{"formula": "Zn4O3Se", "sg": "No. 215", "case": "zinc diffusing interstitially, ion charge: 2, path: the easiest", "xc": "ML-r²SCAN+rVV10 on a learned potential's paths", "diffusion barrier [eV]": 0.43}
{"formula": "As2Te3", "sg": "P21/c", "case": "As migration by the interstitial mechanism, charge: 2, path: the easiest", "xc": "ML-r²SCAN on a learned potential's paths", "diffusion barrier [eV]": 0.51}
{"formula": "PbSnO3", "sg": "No. 74", "case": "lead vacancy hopping, ion charge: 2, path: the easiest", "xc": "ML-r²SCAN on a learned potential's paths", "diffusion barrier [eV]": 2.83}
{"formula": "Ta4Hg3S10", "sg": "No. 71", "case": "sulfur vacancy hopping, path: the easiest", "xc": "ML-r²SCAN+rVV10 on a learned potential's paths", "diffusion barrier [eV]": 1.14}
{"formula": "BiGaO3", "sg": "No. 194", "case": "oxygen vacancy hopping, ion charge: -2, path: the easiest", "xc": "ML-HSE06 on a learned potential's paths", "diffusion barrier [eV]": 0.66}
{"formula": "Ca2Sn", "sg": "Fm-3m", "case": "Ca migration by the vacancy mechanism, charge: 2, path: the easiest", "xc": "ML-r²SCAN on a learned potential's paths", "diffusion barrier [eV]": 0.54}
{"formula": "Li2ZnSi", "sg": "No. 194", "case": "silicon vacancy hopping, path: the easiest", "xc": "ML-r²SCAN on a learned potential's paths", "diffusion barrier [eV]": 1.41}
{"formula": "SrHfSi3O9", "sg": "No. 188", "case": "strontium vacancy hopping, ion charge: 2, path: the easiest", "xc": "ML-r²SCAN on a learned potential's paths", "diffusion barrier [eV]": 1.86}
{"formula": "HgInPSe", "sg": "No. 160", "case": "selenium diffusing interstitially, path: the easiest", "xc": "ML-r²SCAN+rVV10 on a learned potential's paths", "diffusion barrier [eV]": 0.45}
{"formula": "BeMnTe2", "sg": "No. 160", "case": "tellurium diffusing interstitially, path: the easiest", "xc": "ML-r²SCAN+rVV10 on a learned potential's paths", "diffusion barrier [eV]": 0.17}
{"formula": "Mg2Ge", "sg": "Fm-3m", "case": "Mg migration by the vacancy mechanism, charge: 2, path: the easiest", "xc": "ML-r²SCAN on a learned potential's paths", "diffusion barrier [eV]": 0.51}
{"formula": "Ti5NbC4", "sg": "C2/m", "case": "C migration by the interstitial mechanism, path: the easiest", "xc": "ML-r²SCAN on a learned potential's paths", "diffusion barrier [eV]": 1.86}
{"formula": "ScMg8Au6", "sg": "R-3", "case": "Au migration by the interstitial mechanism, path: the easiest", "xc": "ML-r²SCAN on a learned potential's paths", "diffusion barrier [eV]": 0.65}
{"formula": "Ba3InO", "sg": "No. 221", "case": "oxygen diffusing interstitially, path: the easiest", "xc": "ML-r²SCAN+rVV10 on a learned potential's paths", "diffusion barrier [eV]": 0.67}
{"formula": "ZrGeO4", "sg": "No. 119", "case": "oxygen diffusing interstitially, path: the easiest", "xc": "ML-HSE06 on a learned potential's paths", "diffusion barrier [eV]": 1.13}
{"formula": "Ir2B", "sg": "Pnnm", "case": "Ir migration by the vacancy mechanism, path: the easiest", "xc": "ML-r²SCAN on a learned potential's paths", "diffusion barrier [eV]": 2.06}